Surrogate-model predictions

Fm-3m Ac(110) on I4/mmm MoSi2(110) by ML-predicted r2SCAN+rVV10 → interfacial work of separation 2.3 J/m^2
tetragonal tantalum phosphide (001)/cubic LaMg(110) junction by ML-predicted r2SCAN+rVV10 → interfacial work of separation 3.6 J/m^2
P-3m1 Ta2C(01-11) on I4/mcm Mo5Si3(101) by ML-predicted r2SCAN+rVV10 → interfacial work of separation 4.7 J/m^2
Pnma SrZrO3(001) on R-3m LiCoO2(10-14) by ML-predicted r2SCAN+rVV10 → interfacial work of separation 1.3 J/m^2
C2/m AlNbO4(20-1) on Cmc21 Zn2PN3(100) by ML-predicted r2SCAN+rVV10 → interfacial work of separation 1 J/m^2
P-3m1 Ag2F(10-10) on P4/mmm MnIr(101) by ML-predicted r2SCAN+rVV10 → interfacial work of separation 2.3 J/m^2
orthorhombic Cu3Sn(021)/δ-Ni2Si(101) junction by ML-predicted r2SCAN+rVV10 → interfacial work of separation 2.8 J/m^2
P213 CoSi(110) on Fm-3m Ag(110) by ML-predicted r2SCAN+rVV10 → interfacial work of separation 2.1 J/m^2
cubic Laves phase PrPt2(110)/cubic gallium arsenide (110) junction by ML-predicted r2SCAN+rVV10 (remark: this method failed a lab check: work of separation) → interfacial work of separation 1.9 J/m^2
tetragonal Pd4Se(001)/tetragonal Ba2ZnN2(001) junction by ML-predicted r2SCAN+rVV10 (remark: this method failed a lab check: work of separation) → interfacial work of separation 1.8 J/m^2
tetragonal magnesium fluoride (110)/cubic lithium antimonide (110) junction by ML-predicted r2SCAN+rVV10 → interfacial work of separation 1.1 J/m^2
P-3m1 TiSe2(0001) on P42/mnm MgH2(101) by ML-predicted r2SCAN+rVV10 (remark: this method failed a lab check: work of separation) → interfacial work of separation 0.3 J/m^2
cubic LaPt2(100)/cubic Ir3Ge7(100) junction by ML-predicted r2SCAN+rVV10 → interfacial work of separation 2.6 J/m^2
P63/mmc Ti3Al(0001) on Fm-3m Rb2Se(111) by ML-predicted r2SCAN+rVV10 (remark: this method failed a lab check: work of separation) → interfacial work of separation 0.5 J/m^2
hexagonal molybdenum monocarbide (10-10)/cubic LaMg(100) junction by ML-predicted r2SCAN+rVV10 → interfacial work of separation 4.1 J/m^2
Fm-3m SrF2(110) on I-42d ZnSnP2(101) by ML-predicted r2SCAN+rVV10 → interfacial work of separation 0.5 J/m^2
Fddd Sc2Se3(001) on Cc Cu2GeSe3(010) by ML-predicted r2SCAN+rVV10 → interfacial work of separation 1 J/m^2
hexagonal chromium aluminum carbide (0001)/B2 TiRe(100) junction by ML-predicted r2SCAN+rVV10 → interfacial work of separation 5.7 J/m^2
orthorhombic ditungsten carbide (010)/fcc nickel(111) junction by ML-predicted r2SCAN+rVV10 → interfacial work of separation 4.6 J/m^2
Na(110) on Mo2N(101) (anti-anatase structure) by ML-predicted r2SCAN+rVV10 (remark: this method has passed no lab check, and failed one on pairs that react) → interfacial work of separation 1.5 J/m^2
monoclinic tantalum diarsenide (20-1)/cubic sodium selenide (110) junction by ML-predicted r2SCAN+rVV10 (remark: this method failed a lab check: work of separation) → interfacial work of separation 0.7 J/m^2
Fm-3m VN(100) on P63/mmc NiSb(10-11) by ML-predicted r2SCAN+rVV10 → interfacial work of separation 2.2 J/m^2
Pmmn Cu3Al(001) on Cc Ga2Se3(010) by ML-predicted r2SCAN+rVV10 (remark: this method failed a lab check: work of separation) → interfacial work of separation 1.1 J/m^2
P21212 Pd7Se4(010) on P63/mmc Ru(10-10) by ML-predicted r2SCAN+rVV10 → interfacial work of separation 3.3 J/m^2